Estimates, from a fitted model

compound | ML-estimated lattice thermal conductivity [W/(m K)]
Yb0.94Fe3.84Co0.16Sb12.07 1.23
YbCd2P2 3.35
Pd2.55Sr0.45Bi2Se2 0.93
Im-3 Ce0.819Y0.091Fe4Sb11.97 1.42
TiOS 4.44
Ca0.98Eu1.52Os2.48As12.08 2.66
SiSb2Ru 4.81
CdSn0.95Si0.05As2 4.41
P4/mcc Nb4NiSb 7.9
P-3m1 YbZn2Ti2 6.6
K3GaP2 1.05
TiSnMo2 10.1
Im-3 La0.89Fe4As0.3606Sb11.6594 1.46
TaCe2.4La0.6 2.04
Rh3Se4 4.94
Rb6Eu2P5 0.80